A fitted model's guesses for real and hypothetical materials (not calculations).

When lithium closo-decaborate (P6_422) (temperature: 300 K) is calculated with ML-DFT-r2SCAN, the frequency at which the normalised accumulated lattice thermal conductivity reaches 50% is 51.0 1/cm. We ran ML-r2SCAN+rVV10 on Bi2LaNa3Te6 (C2/m) and found that its formation energy with SOC is -0.94 eV atom⁻¹. We ran ML-DFT-r2SCAN on Sn3PtNi2La3 (P-62m) and found that its D(EF) with spin-orbit interaction is 0.255 per eV per atom. When MgTiAs2O6 (P21) is calculated with ML-r2SCAN and HSE06, the largest longitudinal piezoelectric voltage constant is 158 mV m/N.